Estimated by a model fitted to DFT

Crystal & Space group & Case & Theory & Remark & Result \\
\hline
ZrO2 & P21/c & interstitially diffusing As in charge state +1, monoclinic & ML-predicted HSE06 & - & rate-limiting migration barrier 2.74 eV \\
BAs & F-43m & Cd_B with a neighbouring V_B in the 0 charge state, zinc-blende & ML-r2SCAN & - & diffusion barrier 3.75 eV \\
alpha-quartz GeO2 & - & F interstitial immediately neighbouring Ca on the Ge sublattice & estimated HSE06 & - & pair binding energy (Ca_Ge(-2) + F_i(-1) → Ca_Ge–F_i(-3)) -0.63 eV \\
zinc-blende BN & - & Cu on B's site next to a vacancy of N & ML-predicted HSE06 & shallow levels aren't counted & +1/0 thermodynamic level (from VBM) 1.49 eV \\
MgO & - & C interstitial in charge state +2, rock-salt & ML-predicted r2SCAN & - & diffusion barrier 2.22 eV \\
ZnS & F-43m & interstitial Mo diffusion, zinc-blende, charge 0 & surrogate r2SCAN & - & migration barrier 1.07 eV \\
α-Al2O3 & - & substitutional Sr on the Al site with a single Fe atom replacing Al as its nearest neighbour & ML-predicted HSE06 & - & binding energy (positive if they attract) (Fe_Al(-2) + Sr_Al(-1) → Fe_Al–Sr_Al(-3)) -0.55 eV \\
SiC & - & N substituting Si and migrating via a Si vacancy, q = +2, 3C & estimated r2SCAN & - & migration energy 6.59 eV \\
HfO2 & Pca21 & one B atom in place of a host Hf atom immediately neighbouring Mg occupying one Hf site & estimated HSE06 & - & binding energy (positive if they attract) (Fermi level at mid-gap) 0.05 eV \\
Au & - & F_Au + V_Au complex, fcc & ML-r2SCAN & - & energy barrier for diffusion (excluding formation) 0.69 eV \\
β-Ga2O3 & - & F on O's site next to interstitial Cr & estimated HSE06 & - & defect-pair binding energy for F_O(+1) + Cr_i(+3) → F_O–Cr_i(+4) -1.11 eV \\
bixbyite In2O3 & Ia-3 & Cu_i-H_i complex & ML-estimated HSE06 & - & defect-pair binding energy for Cu_i(+2) + H_i(+1) → Cu_i–H_i(+3) -0.56 eV \\
rutile TiO2 & - & Fe on Ti's site next to interstitial N & ML-HSE06 & - & binding energy (positive if they attract) (Fe_Ti(+1) + N_i(+3) → Fe_Ti–N_i(+4)) 0.11 eV \\
w-AlN & - & single Mo atom replacing Al and the Si-on-Al substitution on neighbouring sites & surrogate HSE06 & - & stabilization energy of the pair in Mo_Al(-1) + Si_Al(+1) → Mo_Al–Si_Al(0) 0.74 eV \\
NiSi & Pnma & substitutional Mo on the Si sublattice diffusing with a Si vacancy, orthorhombic & ML-r2SCAN & - & migration energy 1.75 eV \\
zinc-blende GaAs & - & Se_As-Li_i complex & ML-estimated HSE06 & - & neutral complex dissociation energy -0.12 eV \\
β-Si3N4 & - & Zr_i^0 & ML-predicted r2SCAN & - & migration energy 0.65 eV \\
tungstenite (WS2) & P63/mmc & nearest-neighbour pair of the Sn_W substitutional defect and the Si-on-S substitution & ML-estimated HSE06 & - & binding energy (positive if they attract) (Si_S(0) + Sn_W(-1) → Si_S–Sn_W(-1)) 0.61 eV \\
wurtzite BeO & - & Sc_Be-Cu_i pair & surrogate HSE06 & - & charge-neutral pair binding energy 3.32 eV \\
Hf0.5Zr0.5O2 in hafnia's polar orthorhombic form, with Hf and Zr in alternate (001) planes & - & calcium atom occupying a zirconium site next to antimony in place of one zirconium atom & ML-estimated HSE06 & - & binding energy (positive if they attract) (between neutral defects) 3.26 eV \\
C & Fd-3m & Ga on interstitial sites [+3], diamond-cubic & surrogate r2SCAN & - & long-range migration barrier 2.5 eV \\
silicon (Si) & - & complex formed by vanadium at an interstitial site and vanadium at an interstitial site & ML-DFT-HSE06 & - & binding energy E_b (> 0 is attractive) for (vanadium_i–vanadium_i)^2+ formed from vanadium_i^+ + vanadium_i^+ 0.7 eV \\
alpha-SnO & - & Mg on Sn's site next to W on Sn's site & surrogate HSE06 & - & complex binding energy for total charge 0 1.14 eV \\
cubic CeO2 & - & 1NN complex of substitutional Ca on the Ce site with the N_i defect & ML-HSE06 & shallow levels aren't counted & transition level above valence band (0/-1) 2.1 eV \\
rutile SnO2 & - & Na occupying one Sn site and Si on the Sn sublattice on neighbouring sites & estimated HSE06 & - & complex binding energy for total charge -3 0.51 eV \\
wurtzite GaN & - & nearest-neighbour pair of an extra Fe atom between lattice sites and the Li-on-Ga substitution & surrogate HSE06 & - & fixed-charge binding energy (q = +1) 3.34 eV \\
zinc-blende GaSb & F-43m & nearest-neighbor pair of a Ga vacancy and Br in place of one Sb atom & ML-predicted HSE06 & shallow levels aren't counted & thermodynamic 0/-1 level above the valence band 0.09 eV \\
bixbyite Sc2O3 & - & titanium on the scandium site next to interstitial hydrogen & estimated HSE06 & - & charge-conserving binding energy for Ti_Sc(+1) + H_i(-1) → Ti_Sc–H_i(0) 0.78 eV \\
zinc-blende GaP & F-43m & substitutional La on the Ga sublattice beside a Ge atom occupying a Ga site & surrogate HSE06 & - & binding energy (Fermi level at the conduction band's bottom) 0.09 eV \\
diamond-cubic Ge & Fd-3m & one Zn atom in place of a host Ge atom as a nearest neighbour of C occupying one Ge site & surrogate HSE06 & - & binding energy of the neutral pair 0.4 eV \\
bulk 2H-WSe2 & - & S_Se-Na_i complex & ML-HSE06 & - & binding energy (positive if they attract) (between neutral defects) -0.03 eV \\
hafnon, HfSiO4 & - & interstitially diffusing Mo [+6] & ML-predicted HSE06 & - & migration energy 1.41 eV \\